Within ML-DD-RSH-CAM, the N vacancy (V(N)) in Lu4N2S3 (space group C2/m) (remark: further charges may be stable) is found to have a (+/0) charge transition level above the VBM of 3.03 eV.
CrMo2O7 (space group I-4m2) was studied in ML-r2SCAN meta-GGA, where its E_f equals -2.03 eV per atom.
ordered SrSn0.5Ge0.5As2 (space group I-4) was studied in ML-HSEsol, where its estimated band gap equals 1.03 eV.
Within ML-r2SCAN meta-GGA, Sr11Ca7Y3As7F24 (space group P6_322) is found to have a high-frequency dielectric constant ε∞ of 4.45.